Surrogate-model predictions

{"formula": "Pb(001) on Ta2O5(110) (B-type pentoxide structure)", "xc": "surrogate r2SCAN+rVV10", "remark": "this method failed a lab check: a work of adhesion's change between two substrates", "interfacial work of separation [J m⁻²]": 0.63}